Si0.5625Ge0.4375/In0.125Al0.875P0.625Sb0.375 on Ge(110) by ML-HSE06+SOC (remark: this method failed a lab check) -> VBM of the first layer relative to the second layer 0.22 eV
AlAs/CdS1−xSex (x = 0.4375) heterojunction on InP(001) by ML-HSE06+SOC (remark: this method failed a lab check) -> VBM of the first layer relative to the second layer 0.77 eV
InxGa1−xP (x = 0.9375)/AlAs1−xSbx (x = 0.5) heterojunction on GaAs(110) by ML-HSE06+SOC (remark: this method failed a lab check) -> VBM of the first layer relative to the second layer -0.51 eV
Al0.875Ga0.125As0.875P0.125/AlxGa1−xP (x = 0.6875) heterojunction on GaAs(110) by ML-HSE06+SOC (remark: this method failed a lab check) -> VBM of the first layer relative to the second layer 0.19 eV